The following values are all machine-learning estimates of the named functional's results, rather than calculations or measurements. Some random noise has been added.

As for an As_Ce-Nb_i pair in ceria (CeO2) (#225), the binding energy (positive if they attract) (between neutral defects) with ML-hybrid DFT (HSE06) comes out at 2.2 eV.
The ML-DFT (r2SCAN) result for the segregation energy (minimum dopant energy over interface sites minus its energy within the semiconductor) of the H_i defect at the junction of BaGe and Si(111) (remark: an idealized interface) is -1.7 eV.
Question: For the platinum interstitial where Ni4B3 meets Si(100) (remark: an idealized interface), what is the interface segregation energy (lowest-energy interface site minus semiconductor bulk site) in ML-DFT (r2SCAN)? Answer: about -2.5 eV.
With the ML-hybrid DFT (HSE06) functional, the binding energy (positive if they attract) (between neutral defects) for the Ti–Ag complex (Ti(i)–Ag(i)) in α-Ge works out to about 0.5 eV.
Here the complex binding energy for neutral pair from neutral constituents (> 0 is attractive) for the Zn-S pair (Zn(Be)–Sᵢ) in wurtzite beryllium oxide (P6₃mc) is given by ML-hybrid DFT (HSE06) as about 1.3 eV.
We report the ML-hybrid DFT (HSE06) vacancy-dopant cluster binding energy (amount by which the neutral cluster lies below all its isolated neutral parts) for the dopant-decorated vacancy BSbV in diamond cubic silicon as 2.21 eV.
The predicted dopant segregation energy for interstitial platinum sitting between the amorphous Ta0.7La0.3O2.2 film and the Si(100) surface (remark: an idealized interface; a learned potential made the glass), using ML-DFT (r2SCAN), is -0.69 eV.
For beryllium occupying one Si site at the Os (hcp)/Si(100) interface (remark: an idealized interface), the segregation energy (negative when the best interface site is more stable than a site inside the semiconductor) at the ML-DFT (r2SCAN) level of theory is about -2.62 eV.
For the ruthenium–manganese complex (Ruᵢ–Mn_Ge) in zinc blende SiGe (F4̄3m, an ordered alloy), ML-hybrid DFT (HSE06) gives the pairing energy for neutral pair from neutral constituents (positive if bound) as 1.8 eV.
For the binding energy (positive if they attract) (between neutral defects) of Sr_Si–Ti_i in silicon (Si), ML-hybrid DFT (HSE06) yields 2.8 eV.
For Sn on Si's site next to interstitial S in zinc-blende SiGe (F-43m, an ordered alloy), the E_b (neutral defects, energy cost of separating the pair) expected from ML-hybrid DFT (HSE06) is about 0.40 eV.
